Estimates, from a fitted model

ML-estimated Debye temperature [kelvin]
TaRh2B2 (Cc, No. 9) = 330
Mo0.69W0.31S2 = 290
Sn1.94Bi0.06Ag = 160
Ce6Cd23Sb = 180
Zr3Ni = 270
WLa2 (Pmn2_1, No. 31) = 150
Y13Bi12 = 210
Mg(MnGa)6 = 390
Li2Pd3O = 290
TiPd2 = 300
CeCd2Sb2 = 180
Sr0.3Eu0.7 (Im-3m, No. 229) = 120
Ti2AlC0.6N0.4 = 720
Ga2Si2O7 (Fd-3m, No. 227) = 750
Li0.95Al0.05 = 330
Pd0.17Rh0.83 = 440
La0.09Y0.91TaO2N = 440
Ho2FeGa8 = 310
B3Sr = 660
C6HO6N2.85V0.15Br2 (C2, No. 5) = 210
BaDyLiTe3 = 180
PdC6 = 560
KZn2Sb2 (I4/mmm, No. 139) = 180
Fe0.82Ga0.18 = 400